Values estimated by a neural network for materials that may not exist (not simulated directly):

With ML-r2SCAN+rVV10 with HSE06 band edges, we obtain for Pm-3m RuAl(110) on P-421m BaTe3(101) (remark: this method failed a lab check) an n-SBH of 0.7 eV. With ML-LDA, we obtain for TaSi in No. 194 a bulk modulus of 204 GPa. Calculations on TaInRa2O6 in No. 225 with ML-HSE06 yield a predicted E_gap of 5.7 eV. With ML-r2SCAN with HSE06 band edges, we obtain for HfB2 on AlN(0001) (remark: this method failed a lab check) an n-SBH of 3.4 eV. Calculations on PtRuCoW in No. 47 with ML-r2SCAN yield a shear modulus of 155 GPa. Calculations on amorphous Hf73Zr14Ba8Si5 oxide with ML-r2SCAN+rVV10 (remark: a learned potential made the glass) yield a mass density (ρ) of 8.1 g/cm^3. Calculations on RhBO3 in No. 33 with ML-r2SCAN yield an average electron effective mass of 2.7 m₀. Calculations on HfNi2O4 in No. 63 with ML-r2SCAN+U yield a shear modulus of 88 GPa.